## C16H14Cl2Cu2Pa2O2 (P21/c)
ML-r²SCAN+rVV10 results
elastic constant C66: 9.3 GPa